formula & space group & theory & R(650 nm) [%] \\
\hline
Zr2MnPd3 & R-3m & ML-r2SCAN meta-GGA & 59 \\
MgNi8Al2 & #71 & ML-r2SCAN meta-GGA & 66 \\
In2Ge6IrRu & #140 & ML-r2SCAN meta-GGA & 54 \\
SrZn4Au & #65 & ML-r2SCAN meta-GGA & 69 \\